Estimates, from a fitted model

Each compound, then its ML-estimated P-wave velocity [m/s]
Be$_2$IrS$_4$: 5993
Ga2Te (Pnma): 3269
Al$_2$BaH$_4$O$_6$: 5275
Ti$_2$AlC$_{0.41}$N$_{0.59}$: 8761
Mn$_3$Sb$_2$: 3603
K4Pt2RhCl11: 2817
AlTi$_2$C$_{0.52}$N$_{0.48}$: 8744
YBiIr: 3863
KTaS3: 3717
aluminum molybdate: 5125
RbK8In3P6: 3705
Mg$_2$YMoO$_6$: 6998
In6O7: 4989
NaTe2B: 2786
Sr2BeSb2: 3920
Cu$_2$Ga$_{0.02}$Ge$_{0.98}$Se$_3$ (Imm2, No. 44): 3712
ZrWCo: 4911
Ta6C5: 6098
InCu$_{0.9}$Ag$_{0.1}$Te$_2$: 3496
Al$_{1.7}$Sc$_{0.3}$O$_3$: 9956
Ba$_2$Pd$_3$S$_2$: 3855
Nb$_2$GaH: 5909